{"formula": "Tl₅Te₂Cl(1 1 0) surface", "sg": "I4/mcm", "case": "from the bulk band edges", "xc": "ML-r²SCAN+rVV10", "ionization potential [eV]": 4.04}
{"formula": "Zn₈Ti₃ScHf₈", "sg": "P4/mbm", "xc": "ML-r²SCAN", "plasma frequency [eV]": 1.83}
{"formula": "silicon(1 1 1) surface", "sg": "Fm3̄m", "xc": "an ML model of the study of adsorption in HSE06 (starting from r²SCAN+rVV10's structures)", "adsorption energy of Cl by HSE06 [eV]": -1.32}
{"formula": "TaMoN2", "sg": "P3m1", "xc": "ML-PBEsol", "resistivity at 300 K [μΩ cm]": 18.4}
{"formula": "Rb15Am3ZrN2O17", "sg": "Pmmn", "xc": "ML-r²SCAN+rVV10", "formation energy [eV per atom]": -1.94}
{"formula": "stack of two HfSiTe monolayers", "xc": "ML-r²SCAN+rVV10", "remark": "this method failed a lab check", "work of separation [J/m²]": 0.442}
{"formula": "amorphous Si40Y24Hf21Sr15 oxide", "xc": "ML-r²SCAN+rVV10", "remark": "a learned potential made the glass", "density [g/cm³]": 4.89}
{"formula": "Mg₄CuLa₅Sr₅O₂₀", "sg": "R3", "xc": "ML-r²SCAN", "bulk modulus [GPa]": 127}
{"formula": "SrAgSb", "sg": "P63/mmc", "case": "interstitial H", "xc": "ML-HSE06", "remark": "further charges may be stable", "transition level above valence band (0/-1) [eV]": 0.00}
{"formula": "non-crystalline AsTeSe (atomic ratio As:Te:Se = 30:62:8)", "xc": "ML-r²SCAN+rVV10", "remark": "a learned potential made the glass", "Young's modulus [GPa]": 18.7}
{"formula": "Cu₁₆Gd₁₅LaO₄₈", "sg": "R32", "xc": "ML-r²SCAN+U", "bulk modulus [GPa]": 172}
{"formula": "Mo₅V₃(0 0 1) surface", "sg": "P4/mmm", "xc": "ML-r²SCAN", "work function [eV]": 3.74}
{"formula": "ScGaO3", "sg": "P63cm", "case": "temperature: 300", "xc": "ML-r²SCAN", "mean lattice thermal conductivity with one isotope of each element at 300 K by the Boltzmann equation in r2SCAN [W/(m K)]": 13.0}
{"formula": "PdRhZr₂(0 0 1) surface", "sg": "Amm2", "xc": "ML-RPBE", "adsorption energy of OH by RPBE [eV]": -1.59}
{"formula": "Pd(111)/Nb-terminated Nb₂AlC(0001) stack", "xc": "ML-r²SCAN+rVV10", "remark": "this method failed a lab check", "work of separation [J/m²]": 5.54}
{"formula": "strontium bismuth tantalate", "sg": "Cmc2₁", "case": "vacant strontium site, at the allowed chemical potentials that minimize its formation energy", "xc": "ML-r²SCAN with HSE06 band edges", "remark": "further charges may be stable", "formation energy with Fermi level in mid gap [eV]": 1.20}